Surrogate-model predictions

compound & functional & remark & result \\
\hline
cubic TiRu(111)/cubic HfN(100) interface & ML-r²SCAN+rVV10 & - & work of separation per unit area 3.3 J/m² \\
tetragonal Pb$_{2}$ZrTiO$_{6}$(110) [perovskite (100)]/cubic ZnFe$_{2}$O$_{4}$(100) interface & ML-r²SCAN+rVV10 & - & work of separation per unit area 2.1 J/m² \\
L10 NbIr(100)/tetragonal CuGaSe$_{2}$(110) interface & ML-r²SCAN+rVV10 & this method failed a lab check: work of separation & work of separation per unit area 2.7 J/m² \\
orthorhombic MoP$_{2}$(010)/monoclinic TaSb$_{2}$(001) interface & ML-r²SCAN+rVV10 & - & work of separation per unit area 2.3 J/m² \\
L12 NbIr$_{3}$(110)/tetragonal CuGaSe$_{2}$(110) interface & ML-r²SCAN+rVV10 & this method failed a lab check: work of separation & work of separation per unit area 2.8 J/m² \\
Cmce Ga(111) on Pm-3m LaPb3(110) & ML-r²SCAN+rVV10 & - & work of separation per unit area 1.5 J/m² \\
Cd(0001)/fluorite-type ThO$_{2}$(110) & ML-r²SCAN+rVV10 & this method failed a lab check: a work of adhesion's change between two substrates & interface separation energy 0.7 J/m² \\
rhombohedral IrF$_{3}$(01$\bar{1}$2)/aragonite-type LaBO$_{3}$(101) interface & ML-r²SCAN+rVV10 & - & work of separation per unit area 1.6 J/m² \\
cubic MgPd(111)/cubic ZnGa$_{2}$O$_{4}$(111) interface & ML-r²SCAN+rVV10 & this method failed a lab check: work of separation & work of separation per unit area 3 J/m² \\
rhombohedral NaBiO$_{3}$(0001)/cubic CdTe(111)B interface & ML-r²SCAN+rVV10 & - & work of separation per unit area 0.6 J/m² \\
Pm-3m CuAu3(111) on Fm-3m Ag(111) & ML-r²SCAN+rVV10 & - & work of separation per unit area 2.6 J/m² \\
Pd(111) on ZrC(110) (rock salt structure) & ML-r²SCAN+rVV10 & this method has passed no lab check, and failed one on pairs that react & interface separation energy 4.5 J/m² \\
Pm-3m TbHg(110) on P63/mmc Ru(10-11) & ML-r²SCAN+rVV10 & - & work of separation per unit area 3.7 J/m² \\
Fddd TiGe2(010) on R-3 MgPdF6(0001) & ML-r²SCAN+rVV10 & this method failed a lab check: work of separation & work of separation per unit area 3.1 J/m² \\
C15 LuIr$_{2}$(111)/B2 ErMg(100) interface & ML-r²SCAN+rVV10 & - & work of separation per unit area 4.1 J/m² \\
tetragonal Ba$_{4}$Sb$_{2}$O(101)/cubic CaO(100) interface & ML-r²SCAN+rVV10 & - & work of separation per unit area 0.5 J/m² \\
orthorhombic Sr$_{3}$Sn$_{2}$O$_{7}$(100)/trigonal SrMg$_{2}$Sb$_{2}$(0001) interface & ML-r²SCAN+rVV10 & - & work of separation per unit area 1.2 J/m² \\
tetragonal Zr$_{5}$Te$_{4}$(110)/orthorhombic Mo$_{2}$C(111) interface & ML-r²SCAN+rVV10 & - & work of separation per unit area 2.3 J/m² \\
B2 PrMg(100)/cubic AlP(100) interface & ML-r²SCAN+rVV10 & this method failed a lab check: work of separation & work of separation per unit area 2.9 J/m² \\
R-3m RbSmO2(10-14) on P63/mmc InSe(0001) & ML-r²SCAN+rVV10 & - & work of separation per unit area 0.5 J/m² \\
hexagonal Be(0001)/tetragonal CdSiAs$_{2}$(101) interface & ML-r²SCAN+rVV10 & this method failed a lab check: work of separation & work of separation per unit area 0.7 J/m² \\
anti-ThCr2Si2-type Gd$_{2}$BiO$_{2}$(101)/B2 TbMg(110) interface & ML-r²SCAN+rVV10 & - & work of separation per unit area 1.3 J/m² \\
hexagonal Dy(10$\bar{1}$1)/cubic BeSe(111)A interface & ML-r²SCAN+rVV10 & this method failed a lab check: work of separation & work of separation per unit area 2 J/m² \\
I-42m Cu2ZnGeS4(110) on R-3m CaCN2(01-12) & ML-r²SCAN+rVV10 & - & work of separation per unit area 0.6 J/m² \\